A fitted model's guesses for real and hypothetical materials.

| formula | symmetry | functional | remark | result |
|---|---|---|---|---|
| LiBr(100)/Sr2Ge(001) | - | ML-r²SCAN+rVV10 with HSE06 band edges | - | barrier height for holes going from LiBr to Sr2Ge -4.4 eV |
| LiZnBeAlS4 | #4 | ML-r²SCANh | - | electronic part of the relative permittivity (ε_el) 4.5 |
| Ta2Se(001)/IrSb3(110) stack | - | ML-r²SCAN+rVV10 with HSE06 band edges | this method failed a lab check | barrier height Φ_Bn 0.7 eV |
| a-SiO2/a-HfO2 interface with W–Ti oxide interlayer (cation ratio 75:25) | - | ML-r2SCAN | a learned potential made the glass; this method failed a lab check; the HfO2 is largely crystalline | ΔV_T -0.19 V |